Compound  Functional  Remark  Conduction band lineup (second layer measured from the first layer) [eV]
Zn₀.₇₅Cd₀.₂₅O/Ga₀.₉₃₇₅Al₀.₀₆₂₅N heterojunction, strained to GaN (10−10)  ML-HSE06 + spin-orbit coupling  this method failed a lab check  0.91
Ga₀.₆₈₇₅Al₀.₃₁₂₅As/InP heterojunction, strained to GaAs (001)  ML-HSE06 + spin-orbit coupling  this method failed a lab check  -0.40
Ga₀.₉₃₇₅In₀.₀₆₂₅As/ZnSe heterojunction, strained to GaAs (001)  ML-HSE06 + spin-orbit coupling  this method failed a lab check  0.19
Al0.1875Ga0.8125P/Al0.875Ga0.125P on Al0.75Ga0.25P(001)  ML-HSE06 + spin-orbit coupling  this method failed a lab check  -0.41
Si0.875Ge0.125/Si0.65625Ge0.34375 on In0.232Ga0.768As(110)  ML-HSE06 + spin-orbit coupling  this method failed a lab check  0.13
Si₀.₈₄₃₇₅Ge₀.₀₆₂₅Sn₀.₀₉₃₇₅/Si heterojunction, strained to Ge₀.₈₇₅Sn₀.₁₂₅ (001)  ML-HSE06 + spin-orbit coupling  this method failed a lab check  -0.23
InP/ZnTe₀.₅Se₀.₅ heterojunction, strained to InP (001)  ML-HSE06 + spin-orbit coupling  this method failed a lab check  0.65
Al₀.₈₁₂₅Ga₀.₁₈₇₅As₀.₀₆₂₅Sb₀.₉₃₇₅/Al₀.₈₇₅Ga₀.₁₂₅As₀.₁₈₇₅Sb₀.₈₁₂₅ heterojunction, strained to InAs (001)  ML-HSE06 + spin-orbit coupling  this method failed a lab check  -0.06
InAs0.25P0.75/In0.25Ga0.75As0.75Sb0.25 on GaAs(001)  ML-HSE06 + spin-orbit coupling  this method failed a lab check  0.11
GaAs0.4375P0.5625/GaAs0.5Sb0.5 on In0.0625Ga0.9375P(001)  ML-HSE06 + spin-orbit coupling  this method failed a lab check  -0.29
GaAs/In₀.₀₆₂₅Al₀.₉₃₇₅As₀.₅P₀.₅ heterojunction, strained to GaAs (110)  ML-HSE06 + spin-orbit coupling  this method failed a lab check  -0.01
Ga₀.₆₂₅In₀.₃₇₅As/In₀.₃₁₂₅Al₀.₁₂₅Ga₀.₅₆₂₅As heterojunction, strained to InP (001)  ML-HSE06 + spin-orbit coupling  this method failed a lab check  0.18
In₀.₀₆₂₅Ga₀.₉₃₇₅As₀.₇₅Sb₀.₂₅/GaAs heterojunction, strained to InP (001)  ML-HSE06 + spin-orbit coupling  this method failed a lab check  0.00
Ga₀.₆₈₇₅In₀.₃₁₂₅Sb/In₀.₀₆₂₅Al₀.₉₃₇₅As₀.₃₇₅Sb₀.₆₂₅ heterojunction, strained to GaSb (001)  ML-HSE06 + spin-orbit coupling  this method failed a lab check  0.37
Zn0.625Cd0.375Se/In0.875Ga0.125P on HgTe(001)  ML-HSE06 + spin-orbit coupling  this method failed a lab check  -0.13
Ga₀.₅₆₂₅In₀.₄₃₇₅As/InAs heterojunction, strained to GaSb (001)  ML-HSE06 + spin-orbit coupling  this method failed a lab check  -0.08
GaAs/Ga₀.₆₂₅In₀.₃₇₅P heterojunction, strained to GaAs₀.₃₇₅P₀.₆₂₅ (001)  ML-HSE06 + spin-orbit coupling  this method failed a lab check  0.12
In₀.₅₆₂₅Ga₀.₄₃₇₅As₀.₂₅P₀.₇₅/Al₀.₅In₀.₅As heterojunction, strained to GaSb (001)  ML-HSE06 + spin-orbit coupling  this method failed a lab check  0.23
Cd0.0625Mg0.9375Se0.9375Te0.0625/In0.25Ga0.75As0.875Sb0.125 on Al0.5Ga0.5As(001)  ML-HSE06 + spin-orbit coupling  this method failed a lab check  -0.58
Cd₀.₆₂₅Hg₀.₃₇₅S/Hg₀.₁₂₅Zn₀.₂₅Cd₀.₆₂₅S₀.₈₇₅Te₀.₁₂₅ heterojunction, strained to MgSe₀.₈₇₅Te₀.₁₂₅ (001)  ML-HSE06 + spin-orbit coupling  this method failed a lab check  0.44
Ga₀.₅In₀.₅As/Cd₀.₃₇₅Mg₀.₆₂₅S₀.₆₂₅Se₀.₃₇₅ heterojunction, strained to InP (110)  ML-HSE06 + spin-orbit coupling  this method failed a lab check  0.56
In0.5625Ga0.4375As/In0.4375Al0.5625As0.8125P0.1875 on GaSb(001)  ML-HSE06 + spin-orbit coupling  this method failed a lab check  0.71
In₀.₁₈₇₅Al₀.₁₂₅Ga₀.₆₈₇₅As/Ge heterojunction, strained to In₀.₃₁₂₅Ga₀.₆₈₇₅As (110)  ML-HSE06 + spin-orbit coupling  this method failed a lab check  -0.12
Ge₀.₇₅Si₀.₂₅/Al₀.₁₈₇₅In₀.₈₁₂₅As heterojunction, strained to GaAs (110)  ML-HSE06 + spin-orbit coupling  this method failed a lab check  -0.24
Si0.9375Ge0.0625/Si0.53125Ge0.46875 on Ge(001)  ML-HSE06 + spin-orbit coupling  this method failed a lab check  0.36
GaAs/Zn₀.₈₇₅Mg₀.₁₂₅O heterojunction, strained to GaN (10−10)  ML-HSE06 + spin-orbit coupling  this method failed a lab check  -0.11
Al₀.₀₆₂₅In₀.₉₃₇₅As/AlSb₀.₇₅As₀.₂₅ heterojunction, strained to In₀.₅₆₂₅Ga₀.₄₃₇₅As (110)  ML-HSE06 + spin-orbit coupling  this method failed a lab check  0.80
Ga₀.₂₅In₀.₇₅As/Al₀.₉₃₇₅In₀.₀₆₂₅Sb heterojunction, strained to MgSe₀.₆₂₅Te₀.₃₇₅ (001)  ML-HSE06 + spin-orbit coupling  this method failed a lab check  1.37
InP₀.₈₇₅As₀.₁₂₅/InP₀.₄₃₇₅As₀.₅₆₂₅ heterojunction, strained to InP (001)  ML-HSE06 + spin-orbit coupling  this method failed a lab check  -0.21
Si₀.₅₉₃₇₅Ge₀.₃₄₃₇₅Sn₀.₀₆₂₅/AlP₀.₀₆₂₅As₀.₉₃₇₅ heterojunction, strained to InP (110)  ML-HSE06 + spin-orbit coupling  this method failed a lab check  0.53
In₀.₉₃₇₅Al₀.₀₆₂₅As₀.₁₈₇₅P₀.₈₁₂₅/InP heterojunction, strained to GaP (001)  ML-HSE06 + spin-orbit coupling  this method failed a lab check  0.00
Cd₀.₆₂₅Zn₀.₃₇₅Se/Ga₀.₃₇₅In₀.₆₂₅As heterojunction, strained to Zn₀.₅₆₂₅Mg₀.₄₃₇₅S (001)  ML-HSE06 + spin-orbit coupling  this method failed a lab check  -0.04